crystalline MoW–amorphous HfSiO₄ interface, with 7 O/nm² at the interface
functional: ML-r²SCAN
remark: a learned potential made the glass
unrelaxed W_sep: 1.35 J/m2

film of Tl(0001) on Li₃PO₄(010) (lithiophosphate structure)
functional: ML-r²SCAN+rVV10
remark: this method failed a lab check
W_sep: 0.34 J/m2

Ga₆V₂Hf₃ (Pmmn)
functional: ML-r²SCAN
plasma frequency: 2.29 eV

WIn₈TiSr₂(001) (I4/mmm)
functional: ML-r²SCAN
E_vac − EF: 3.16 eV

GaN(101̄0)–HfAl₃ interface
functional: ML-r²SCAN with HSE06 band edges
remark: this method failed a lab check
n-type Schottky barrier: 0.61 eV

glassy GeAsSe (atomic ratio Ge:As:Se = 26:22:52)
functional: ML-r²SCAN with HSE06's shift
remark: a learned potential made the glass; this method failed a lab check
estimated E_Tauc: 1.35 eV

Bi₂Ni (I4/mcm)
functional: ML-r²SCAN
electron-phonon resistivity at 300 K: 38.2 μΩ cm

amorphous Ti24Al37Ca39
functional: ML-r²SCAN
remark: a learned potential made the glass
mass density ρm: 2.40 g/cm3

TaPrO₄(101̄) (C2/c)
functional: ML-r²SCAN
remark: 4f levels left out
E_vac − E_VBM: 6.38 eV

glassy TaZrSi (atomic ratio Ta:Zr:Si = 30:28:42)
functional: ML-r²SCAN
remark: a learned potential made the glass
formation energy: -0.49 eV/atom

GeSeS₃(310) (C222₁), from the bulk band edges
functional: ML-HSE
E_vac − E_VBM: 6.39 eV

In28Lu3AlO48 (P-1)
functional: ML-r²SCAN
shear modulus G: 64 GPa

glassy GeTeSe (atomic ratio Ge:Te:Se = 21:37:42)
functional: ML-r²SCAN with HSE06's shift
remark: a learned potential made the glass; this method failed a lab check
estimated E_Tauc: 1.03 eV

Ti₃SbTe₂PtS₅ (Cmmm)
functional: ML-r²SCAN
formation enthalpy: -1.02 eV/atom

Ni₄Fe₂In₂Nb₅C₈ (Amm2)
functional: ML-r²SCAN
bulk modulus: 201 GPa

Zr₂MoBa₃O₉ (P6₃/mmc)
functional: ML-r²SCAN
formation enthalpy: -3.25 eV/atom